At the ML-DFT-r2SCAN level, TmSc$_{2}$Cu (space group Pnma) shows a dip position in the reflection spectrum of 460 nm. According to ML-DFT-r2SCAN, La$_{2}$NiSnN (space group P2$_{1}$/m) has a second-order elastic constant C$_{66}$ of 34.1 GPa.